At the ML-r²SCAN level, LiFeO [I4/mmm] shows a vibrational free energy (100 K) of 59.1 meV/atom. According to ML-r²SCAN, ScAcO3 [C2/c] has a mean sound speed of 3.54 km/s. At the ML-r²SCAN+rVV10, against HSE06's band edges level, S on Br's site in LaPoBr [Pnma] shows a defect's deepest level, from the nearer band edge of 0.248 eV. At the ML-r²SCAN+rVV10 level, face-centered cubic Au (111)/cubic Rb2PtCl6 (100) shows an interface dipole of 0.97 eV.